Machine-learning estimates, not calculations

| Formula | Space group | Case | Theory | Remark | Result |
|---|---|---|---|---|---|
| orthorhombic Si2N2O | - | Al on the Si sublattice with a single Te atom replacing N as its nearest neighbour | ML-estimated HSE06 | shallow levels aren't counted | transition level above valence band (+2/+1) 0.51 eV |
| ferroelectric orthorhombic HfO<sub>2</sub> | - | Al at the Hf position paired with a vanadium interstitial | surrogate HSE06 | shallow levels aren't counted | ε(-/2-) − E<sub>v</sub> 5.21 eV |
| bixbyite In2O3 | Ia-3 | Ba on In's site next to a vacancy of O | estimated HSE06 | shallow levels aren't counted | +2/+1 level, VBM-referenced 0.26 eV |
| Si-I | - | Te on Si's site next to interstitial Cr | ML-HSE06 | shallow levels aren't counted | location of ε(+2/+1) above the valence band edge 0.47 eV |
| CuAu-I ordered InGaAs2 | P-4m2 | Be on Ga's site next to Li on In's site, an ordered alloy | surrogate HSE06 | shallow levels aren't counted | ε(-2/-3) − E_V 0.63 eV |
| θ-Al2O3 | C2/m | interstitial Fe next to interstitial vanadium (V, which isn't a vacancy) | ML-estimated HSE06 | shallow levels aren't counted | E(0/-) - E_VBM 6.24 eV |
| wurtzite BeO | - | bromine atom occupying an oxygen site next to a hydrogen interstitial | ML-HSE06 | shallow levels aren't counted | energy of the +2/0 transition above the valence band top 4.59 eV |
| beta-Si3N4 | P63/m | La on Si's site next to interstitial Li | estimated HSE06 | shallow levels aren't counted | transition level above valence band (+1/0) 0.73 eV |